Within ML-r2SCAN, MnCu3Zn2 in No. 63 is found to have a lowest bare plasma energy over all polarisations of 4.44 eV.

Tl2Hg2NiCl8 in P-1 was studied in ML-r2SCAN+U+rVV10, where its spacing between the uppermost valence band and the next one of like spin equals 0.065 eV.